These calculated values have been blurred a little, so none is exact

approximate HSE06 predicts that a complex of Ba in place of one Hf atom and Lu at a Hf site in baddeleyite-type HfO2 (remark: the host may rearrange around Ba_Hf–Lu_Hf(-1)) has a position of the -1/-3 level above the VBM of 1.86 eV. approximate HSE06 predicts that a complex of strontium on the hafnium site and a H_i interstitial in HfZrO4 (Pc) (an ordered alloy) (remark: the host may rearrange around Sr_Hf–H_i(+2); the host may rearrange around Sr_Hf–H_i(+1)) has a +2/+1 thermodynamic level (from VBM) of 0.37 eV. approximate HSE06 predicts that an extra Cu atom between lattice sites and the Zr-on-Si substitution on neighbouring sites in α-quartz SiO2 (P3221) (remark: the host may rearrange around Zr_Si–Cu_i(-1)) has a ε(+1/-1) − E_V of 5.11 eV. approximate HSE06 gives a tin atom occupying a germanium site next to an extra, interstitial fluorine atom in zinc-blende SiGe (an ordered alloy) a +1/-1 charge-state transition energy above the VBM of 0.47 eV. approximate HSE06 predicts that the F_O-V_Ti pair in tetragonal SrTiO3 (remark: sensitive to the host's soft mode; the perfect host can distort, which the reference lacks; the host may rearrange around F_O–v_Ti(+1); F_O–v_Ti can rearrange into a lower defect) has a transition level above valence band (+1/-3) of 1.02 eV. approximate HSE06 predicts that a nearest-neighbor pair of a hydrogen atom at an interstitial site and a missing zirconium atom in monoclinic ZrO2 (P21/c) (remark: the host may rearrange around v_Zr–H_i(0)) has a position of the 0/-3 level above the VBM of 1.96 eV. approximate HSE06 predicts that the nearest-neighbour pair of Zn on the Ga sublattice and Mg at a site normally held by Ga in zinc-blende GaP (F-43m) has a -1/-2 level, VBM-referenced of 0.9 eV. approximate HSE06 gives substitutional S on the O sublattice in beta-Ga2O3 a position of the +2/0 level above the VBM of 2.27 eV.